Machine-learning estimates, not calculations

| Compound | Space group | Case | Method | Remark | Result |
|---|---|---|---|---|---|
| alpha-quartz SiO2 | P3221 | nearest-neighbor pair of selenium substituting for oxygen and aluminum substituting for silicon | ML-estimated HSE06 | shallow levels aren't counted | ε(+1/0) referenced to the valence band edge 2.07 eV |
| 4H-SiC | P63mc | nearest-neighbour pair of one Cl atom in an interstitial position and interstitial N | ML-estimated HSE06 | shallow levels aren't counted | position of the +2/+1 level above the VBM 0.76 eV |
| sinoite (Si2N2O) | - | complex of I in place of one O atom and a K_i interstitial | ML-HSE06 | shallow levels aren't counted | location of ε(+2/0) above the valence band edge 3.84 eV |
| Hf0.5Zr0.5O2 in hafnia's polar orthorhombic form, with Hf and Zr in alternate (001) planes | - | gallium substituting for oxygen paired with a La_Hf substitution | ML-estimated HSE06 | shallow levels aren't counted | ε(+2/0) referenced to the valence band edge 2.94 eV |
| zinc-blende ZnSe | - | first-neighbour pair formed by the Zn vacancy and one Y atom in place of a host Zn atom | ML-estimated HSE06 | shallow levels aren't counted | transition level above valence band (+1/0) 0.35 eV |
| ZrSiO4 | I41/amd | interstitial Cu next to interstitial Zr | estimated HSE06 | shallow levels aren't counted | transition level above valence band (+1/0) 5.37 eV |
| monoclinic HfO2 | P21/c | Al on Hf's site next to Be on Hf's site | ML-HSE06 | shallow levels aren't counted | ε(-1/-3) above the valence band maximum 1.99 eV |
| wurtzite AlN | - | one Cl atom in an interstitial position adjacent to a single Al vacancy | ML-estimated HSE06 | shallow levels aren't counted | ε(-2/-4) above the valence band maximum 5.41 eV |